## amorphous ZrO2 covered by PtRe
ML-r2SCAN results
remark: a learned potential made the glass
work of separation W_sep without relaxation: 2.0 J/m²

## hexagonal CuLa3Se7Sn (P63), Zr replacing La (Zr_La)
ML-DD-RSH-CAM results
remark: further charges may be stable
trap level Et − Ev (+/0): 1.9 eV

## monoclinic AsCa2P3Si2 (C2)
ML-r²SCAN+rVV10 results
remark: without LO-TO splitting
highest-frequency Γ mode without LO–TO splitting: 497 cm-1

## tetragonal ordered Ba0.25Sr0.75 (P4/mmm), (101) surface
ML-r2SCAN results
work function φ: 2.5 eV

## PdIn on β-Ga2O3(-201)
ML-r2SCAN results
interfacial energy: 1.2 J/m²

## amorphous As39Si11Ga13S37
ML-HSE06 results
remark: a learned potential made the glass
predicted bandgap energy with band tails omitted: 2.2 eV

## BL La2AsRh2
ML-r²SCAN+rVV10 results
remark: this method failed a lab check
work of separation: 0.42 J/m²

## monoclinic Ca4Ta3Zr2 (P21/c), (011) surface
ML-r2SCAN results
work function φ: 2.8 eV

## amorphous HfO2 covered by crystalline CuRh
ML-r2SCAN results
remark: a learned potential made the glass; this method failed a lab check
effective metal work function: 4.8 eV

## monoclinic Al2Ga2Te7Tl2 (Cm)
ML-r²SCAN+rVV10 results
static k value: 21

## hexagonal Cd2K2SSe2 (P-62m)
ML-HSE06 results
predicted energy band gap: 2.3 eV

## monoclinic GeIr4La6Si2 (P21/c), (010) surface
ML-r2SCAN results
work function φ: 2.7 eV